Estimates for ideal, clean interfaces

rhombohedral B6P (0001) with a cubic SnF3 (111) overlayer by ML-estimated r2SCAN+rVV10 => work of separation 2.36 J/m²
cubic Si (111) with a tetragonal HfH2 (112) overlayer by ML-estimated r2SCAN+rVV10 (remark: this method failed a lab check: work of separation) => work of separation 2.54 J/m²
orthorhombic InPO4 (011) with a cubic Nb3Ge (100) overlayer by ML-estimated r2SCAN+rVV10 (remark: this method failed a lab check: work of separation) => work of separation 2.67 J/m²
P42/mnm TaO2(110) on P21/m Ir4Si5(001) by ML-estimated r2SCAN+rVV10 => work of separation 1.99 J/m²
tetragonal Bi2O2Se (112) with a hexagonal FeSn (20-21) overlayer by ML-estimated r2SCAN+rVV10 (remark: this method failed a lab check: work of separation) => work of separation 0.95 J/m²
rhombohedral RbLuSe2 (10-14) with a tetragonal MgF2 (100) overlayer by ML-estimated r2SCAN+rVV10 => work of separation 0.61 J/m²
orthorhombic PtGeSe (010) with an orthorhombic Rh2S3 (100) overlayer by ML-estimated r2SCAN+rVV10 => work of separation 1.18 J/m²
hexagonal LiPd (10-10) with a tetragonal WB (001) overlayer by ML-estimated r2SCAN+rVV10 => work of separation 3.42 J/m²
rhombohedral Ga2O3 (0001) with a trigonal CaCd2P2 (0001) overlayer by ML-estimated r2SCAN+rVV10 => work of separation 1.14 J/m²
I4/mmm MoSi2(110) on Fm-3m Pd(100) by ML-estimated r2SCAN+rVV10 => work of separation 4.42 J/m²
rhombohedral MoS2 (0001) with a cubic LiBr (110) overlayer by ML-estimated r2SCAN+rVV10 => work of separation 0.21 J/m²
Fd-3m Si(110) on Fd-3m Bi2Sn2O7(110) by ML-estimated r2SCAN+rVV10 => work of separation 1.52 J/m²
Pbca ZnSb(100) on F-43m BeTe(100) by ML-estimated r2SCAN+rVV10 => work of separation 0.79 J/m²
fcc Au (111) with a bcc Cr (100) overlayer by ML-estimated r2SCAN+rVV10 => work of separation 3.23 J/m²
tetragonal HgCdTe2 (100) [zincblende (110)] with a bcc Cr (110) overlayer by ML-estimated r2SCAN+rVV10 (remark: this method failed a lab check: work of separation) => work of separation 1.95 J/m²
rhombohedral TlBiTe2 (0001) with a cubic ZrRu (110) overlayer by ML-estimated r2SCAN+rVV10 (remark: this method failed a lab check: work of separation) => work of separation 1.64 J/m²